Estimated by a model fitted to DFT

1. monoclinic HfO2 (space group P21/c), Re-on-Hf substitution paired with the Nb-on-Hf substitution at nearest-neighbour distance: ML-estimated HSE06 (remark: shallow levels aren't counted) -1/-2 ionization level above the VBM 4.97 eV